Estimated by a model fitted to DFT

## Nb$_{4}$O$_{5}$(100)/KO(110) stack
ML-r²SCAN+rVV10 results
remark: this method failed a lab check: work of separation
work per unit area to separate the interface into two free surfaces: 3.6 J m-2

## Pmmn CuTe(001) on P63/m Si3N4(10-10)
ML-r²SCAN+rVV10 results
remark: this method failed a lab check: work of separation
work per unit area to separate the interface into two free surfaces: 0.5 J m-2

## ScGe(010)/Ba$_{3}$P$_{4}$(110) stack
ML-r²SCAN+rVV10 results
remark: this method failed a lab check: work of separation
work per unit area to separate the interface into two free surfaces: 0.9 J m-2

## Pm-3m RbHgF3(100) on P4/nmm BaHI(001)
ML-r²SCAN+rVV10 results
work per unit area to separate the interface into two free surfaces: 0.8 J m-2

## Pt$_{3}$Si(11$\bar{1}$)/Ti$_{3}$AlN(100) stack
ML-r²SCAN+rVV10 results
work per unit area to separate the interface into two free surfaces: 4.5 J m-2

## TaSe$_{3}$(001)/LaOF(100) stack
ML-r²SCAN+rVV10 results
remark: this method failed a lab check: work of separation
work per unit area to separate the interface into two free surfaces: 0.5 J m-2

## NaCl(110)/Se(10$\bar{1}$0) stack
ML-r²SCAN+rVV10 results
work per unit area to separate the interface into two free surfaces: 0.2 J m-2

## PtSn(10$\bar{1}$1)/Hf(10$\bar{1}$0) stack
ML-r²SCAN+rVV10 results
work per unit area to separate the interface into two free surfaces: 4 J m-2

## R-3c Ni3C(10-14) on P63/mmc Ti2GaN(0001)
ML-r²SCAN+rVV10 results
work per unit area to separate the interface into two free surfaces: 5.4 J m-2

## Co$_{2}$MnGe(111)/BaCl$_{2}$(100) stack
ML-r²SCAN+rVV10 results
remark: this method failed a lab check: work of separation
work per unit area to separate the interface into two free surfaces: 0.8 J m-2

## LaCuO$_{3}$(01$\bar{1}$2)/As$_{2}$Te$_{3}$(001) stack
ML-r²SCAN+rVV10 results
remark: this method failed a lab check: work of separation
work per unit area to separate the interface into two free surfaces: 1.5 J m-2

## AuSn(10$\bar{1}$0)/CuGaSe$_{2}$(101) stack
ML-r²SCAN+rVV10 results
remark: this method failed a lab check: work of separation
work per unit area to separate the interface into two free surfaces: 0.8 J m-2

## InTe(110)/Ti$_{3}$InN(100) stack
ML-r²SCAN+rVV10 results
work per unit area to separate the interface into two free surfaces: 2 J m-2

## Bi$_{4}$Se$_{3}$(0001)/Ag$_{5}$SbS$_{4}$(110) stack
ML-r²SCAN+rVV10 results
remark: this method failed a lab check: work of separation
work per unit area to separate the interface into two free surfaces: 0.4 J m-2

## Fd-3m YPt2(110) on Pnma GdAlO3(001)
ML-r²SCAN+rVV10 results
remark: this method failed a lab check: work of separation
work per unit area to separate the interface into two free surfaces: 2.2 J m-2

## BeO(10$\bar{1}$0)/BeO$_{2}$H$_{2}$(001) stack
ML-r²SCAN+rVV10 results
work per unit area to separate the interface into two free surfaces: 1.2 J m-2

## P63/mmc Cr2AlC(0001) on Pm-3m LaMg(110)
ML-r²SCAN+rVV10 results
work per unit area to separate the interface into two free surfaces: 3 J m-2

## Cmcm YSi(001) on Pm-3m VRh3(110)
ML-r²SCAN+rVV10 results
work per unit area to separate the interface into two free surfaces: 4.1 J m-2

## P63/mmc Ru(0001) on I4/mcm W5Si3(110)
ML-r²SCAN+rVV10 results
work per unit area to separate the interface into two free surfaces: 5 J m-2

## Lu(0001)/δ-NbN(100) stack
ML-r²SCAN+rVV10 results
work per unit area to separate the interface into two free surfaces: 3.1 J m-2

## CaPtO$_{3}$(110)/LiTa$_{3}$O$_{8}$(110) stack
ML-r²SCAN+rVV10 results
work per unit area to separate the interface into two free surfaces: 1.9 J m-2

## P4/mmm NbRu(101) on Cmcm Pd3Te2(010)
ML-r²SCAN+rVV10 results
work per unit area to separate the interface into two free surfaces: 2.9 J m-2

## MoN(10$\bar{1}$0)/PbBi$_{2}$S$_{4}$(001) stack
ML-r²SCAN+rVV10 results
remark: this method failed a lab check: work of separation
work per unit area to separate the interface into two free surfaces: 1.5 J m-2

## Ru$_{5}$Si$_{3}$(110)/CoGe$_{2}$(111) stack
ML-r²SCAN+rVV10 results
work per unit area to separate the interface into two free surfaces: 3.5 J m-2